Machine-learning estimates, not calculations

* Y(0001)/Ti-terminated Ti3AlC2(0001) stack: ML-r²SCAN+rVV10 (remark: this method has passed no lab check, and failed one on pairs that react) interfacial work of separation 3.04 J m-2
* TlBiS2(0001) on a BaS3(100) substrate: ML-r²SCAN+rVV10 interfacial work of separation 0.44 J m-2
* As(0001) on a HgI2(001) substrate: ML-r²SCAN+rVV10 (remark: this method failed a lab check: work of separation) interfacial work of separation 0.23 J m-2
* Ta2Se3(10-1) on a Ba3P14(010) substrate: ML-r²SCAN+rVV10 (remark: this method failed a lab check: work of separation) interfacial work of separation 0.57 J m-2
* Pb(100) on an Y3Ge5(001) substrate: ML-r²SCAN+rVV10 interfacial work of separation 0.96 J m-2
* Ti2N(210) on a NbRu(111) substrate: ML-r²SCAN+rVV10 interfacial work of separation 4.35 J m-2
* Fd-3m ZrW2(111) on Fmmm Rb2P3(001): ML-r²SCAN+rVV10 (remark: this method failed a lab check: work of separation) interfacial work of separation 0.71 J m-2
* Al3Sc(111)/NaF(001) stack: ML-r²SCAN+rVV10 (remark: this method failed a lab check: a work of adhesion's change between two substrates) interfacial work of separation 0.39 J m-2
* LaScO3(001) on a rhombohedral BaTiO3(11-20) substrate: ML-r²SCAN+rVV10 interfacial work of separation 2.79 J m-2
* Cu(110) on a Nb5N6(10-12) substrate: ML-r²SCAN+rVV10 interfacial work of separation 2.48 J m-2
* CaO2(001) on a cubic CdS(110) substrate: ML-r²SCAN+rVV10 interfacial work of separation 0.44 J m-2
* NaF(100) on a LiH(100) substrate: ML-r²SCAN+rVV10 interfacial work of separation 0.32 J m-2
* P4/mbm Hf3Si2(110) on R3m InSe(0001): ML-r²SCAN+rVV10 (remark: this method failed a lab check: work of separation) interfacial work of separation 2.66 J m-2
* LaCuO3(11-20) on an YF3(010) substrate: ML-r²SCAN+rVV10 (remark: this method failed a lab check: work of separation) interfacial work of separation 0.92 J m-2
* Fm-3m LaBi(100) on R-3m NaScO2(10-14): ML-r²SCAN+rVV10 (remark: this method failed a lab check: work of separation) interfacial work of separation 0.67 J m-2
* IrO2(100) on a Cr3C(010) substrate: ML-r²SCAN+rVV10 interfacial work of separation 6.1 J m-2
* cubic ZnS(110) on a Na2S5(001) substrate: ML-r²SCAN+rVV10 interfacial work of separation 0.45 J m-2
* AuSn(10-11) on an AuBr(001) substrate: ML-r²SCAN+rVV10 (remark: this method failed a lab check: work of separation) interfacial work of separation 0.37 J m-2
* Nb6C5(021) on a FePt(101) substrate: ML-r²SCAN+rVV10 interfacial work of separation 2.86 J m-2
* Ni3P(100) on an AlSb(100) substrate: ML-r²SCAN+rVV10 (remark: this method failed a lab check: work of separation) interfacial work of separation 2.32 J m-2
* Pm-3m Ti3AlN(100) on Pm-3m TmMg(100): ML-r²SCAN+rVV10 interfacial work of separation 2.53 J m-2
* Nb(110) on a ZrGe2(021) substrate: ML-r²SCAN+rVV10 interfacial work of separation 3.38 J m-2
* P21/m MoTe2(001) on I41/amd Sn(110): ML-r²SCAN+rVV10 interfacial work of separation 0.45 J m-2
* TiGa3(101) on a Ti3Al(10-10) substrate: ML-r²SCAN+rVV10 interfacial work of separation 3.78 J m-2
* Sr(0001) on a TaNi3(010) substrate: ML-r²SCAN+rVV10 interfacial work of separation 2.58 J m-2
* RuAl(110) on Si-ended Mo3Si(110) (A15 structure): ML-r²SCAN+rVV10 (remark: this method has passed no lab check, and failed one on pairs that react) interfacial work of separation 4.17 J m-2
* Mo(110) on a LaZn(100) substrate: ML-r²SCAN+rVV10 interfacial work of separation 3.56 J m-2
* RuB2(001) on a TaAs(001) substrate: ML-r²SCAN+rVV10 interfacial work of separation 4.61 J m-2
* Sc5Si3(10-10) on a RbAu(110) substrate: ML-r²SCAN+rVV10 (remark: this method failed a lab check: work of separation) interfacial work of separation 1.47 J m-2
* Ta2Se(001) on a Nb3Au(100) substrate: ML-r²SCAN+rVV10 interfacial work of separation 1.63 J m-2
* Ta2Si(101) on a CuAl2(110) substrate: ML-r²SCAN+rVV10 interfacial work of separation 3.3 J m-2
* TiIr3(110) on a rhombohedral LaAlO3(10-14) substrate: ML-r²SCAN+rVV10 (remark: this method failed a lab check: work of separation) interfacial work of separation 2.17 J m-2